Estimates, from a fitted model

# ML-estimated elastic modulus [GPa]; ML-estimated enthalpy of formation [eV atom⁻¹]; ML-estimated Debye characteristic temperature [kelvin]
Ta<sub>5</sub>Ga<sub>0.88</sub>Ge<sub>2.12</sub> = 260 -0.37 330
ClEu<sub>5</sub>O<sub>5</sub>S<sub>2</sub> = 110 -3.06 300
Al<sub>0.25</sub>In<sub>0.75</sub>AgTe<sub>2</sub> = 40 -0.33 160
C<sub>5</sub>NbTaTiVZr = 460 -0.80 670
Ti0.38Ta0.53V0.045S0.045C = 490 -0.82 660
Ca<sub>3</sub>CdO<sub>4</sub> = 180 -2.81 530
Bi<sub>2</sub>O<sub>7</sub>Pd<sub>2</sub> [Fd-3m] = 190 -0.87 370
Ho<sub>3</sub>NbTe<sub>7</sub> [Fm-3m] = 71 -1.17 190